Crystal & Functional & Remark & Predicted bandgap with tail states [eV] \\
\hline
amorphous Sb64Al20Mg16 oxide & ML-HSE06 & a learned potential made the glass & 3.75 \\